# Machine-learning estimates for real and hypothetical materials (not calculations)

We ran ML-r²SCAN+rVV10 shifted to the HSE06 gap on Cs3GaSe3 in C2/m and found that its optical birefringence at 589 nm is 0.099.
When triclinic C₆H₉LaSe₇S in #2 is calculated with ML-r²SCAN+rVV10 shifted to the HSE06 gap, the optical birefringence at 589 nm is 0.45.
When monoclinic indium arsenate in #6 is calculated with ML-r²SCAN+U shifted to the HSE06 gap, the optical birefringence at 589 nm is 0.046.
When monoclinic samarium oxymolybdate in #15 is calculated with ML-r²SCAN shifted to the HSE06 gap, the optical birefringence at 589 nm is 0.091.